Output of a DFT surrogate for real and hypothetical materials (not calculations).

compound  space group  case  method  remark  result
cubic SrZrO3 (100)/PdS (001) junction  -  -  ML-r2SCAN+rVV10 with HSE06 band edges  -  valence offset (film less substrate) -1.12 eV
Cr2Fe74Ge24 metallic glass  -  -  ML-r²SCAN  a learned potential made the glass  formation energy 0.06 eV/atom
B21Co51Ni28 metallic glass  -  -  ML-r²SCAN  a learned potential made the glass  density 8.35 g/cm³
Mo2InC(10-10) slab  P63/mmc  -  ML-r²SCAN  -  work function 4.20 eV
film of PtBi2 on O-terminated diamond (001)  -  -  ML-r²SCAN  -  interface energy -1.33 J/m²
a-Sb45Se12Ti43  -  -  ML-r2SCAN with HSE06's shift  a learned potential made the glass; this method failed a lab check  predicted Tauc gap 1.67 eV
Cd3SeS2  Cc  -  ML-r2SCAN+rVV10  without LO-TO splitting  top optical phonon 284 cm⁻¹
film of Nb3Os on H-terminated diamond (111)  -  -  ML-r²SCAN  -  interface energy 1.70 J/m²
SrPr2Al2O7  P42/mnm  -  ML-r²SCAN  -  hole mass 2.27 m_e
K dissolved in Ni at 800 K  -  -  ML-r²SCAN  -  free energy of segregation to grain boundaries -1.98 eV
ordered Hf0.125Zr0.875IN  I-42m  -  ML-HSE06  -  predicted band gap 2.01 eV
YScNi2Bi2  Pm  Ge_Sc center, in the growth that favours it most  ML-r2SCAN with HSE06 band edges  further charges may be stable  formation energy with Fermi level in mid gap 1.29 eV